Predictions of a model fitted to DFT for known or invented materials:

ML-r²SCAN+U shifted to the HSE06 gap run on Mg3CoTaO7 in Fmm2 finished: direct absorption onset at α = 1 μm⁻¹ = 3.3 eV